Estimates, from a fitted model

compound | ML-estimated lattice thermal conductivity [W/m·K]
orthorhombic Gd₄InScS₉ (gadolinium indium scandium sulfide) [Aea2]: 1.49
NaRh₁.₇₇Pt₀.₂₃Se₄ (sodium rhodium platinum selenide): 3.63
Ge₀.₉₆₉₆Si₀.₀₄₀₄Te: 1.74
Ag1 Ru1 Sb2: 1.35
orthorhombic intermetallic KZnBi [Pnma]: 1.35
H12 O5 Se2 Si6: 2.60
LaCo₁.₉₈As₁.₉₄Sb₀.₀₆: 4.83
As1 Se1 Tm1: 4.14
Nb0.85Co0.97Mn0.03Sb [F-43m]: 4.09
K₀.₄Cs₀.₆NdS₂ (potassium cesium neodymium sulfide): 2.09
Zn₂Ag₂SnS₅ (zinc silver tin sulfide): 1.44
Ba2 Ca3 O2 S2: 3.37
Bi3 Ge1 Ho1 Te7: 0.52
NiTeAs: 4.52
AlGa₇P₈ (aluminum gallium phosphide): 41.3
Fe2MnSn0.7Sb0.3: 3.32
Ta0.81Ni0.6Ge0.4Ga: 3.54
Sr₅Al₂As₆ (strontium aluminum arsenide): 1.37
cubic Pr₀.₉Fe₃.₉₅Co₀.₀₅Sb₁₂ (praseodymium iron cobalt antimonide) [Im-3]: 1.27
Nd1 Ni1 Sb2: 2.38
Co1 Sb2 Sn1: 3.16
Rh₀.₀₁Pt₀.₉₉As₂ (rhodium platinum arsenide): 19.0
intermetallic BaAu₀.₅Cu₀.₅Bi: 1.44
Yb₀.₉₄Fe₃.₈₈Co₀.₁₂Sb₁₂.₀₇ (ytterbium iron cobalt antimonide): 1.24